Surrogate-model predictions for known or invented materials

We ran ML-r²SCAN+rVV10 on Na2NiGe2Se6 [I4/mcm] and found that its in-plane (ab) electron effective mass is 1.1 m0.
We ran ML-r²SCAN+U on rhombohedral CuSiO3 (copper metasilicate) [R-3] and found that its in-plane (ab) electron effective mass is 20 m0.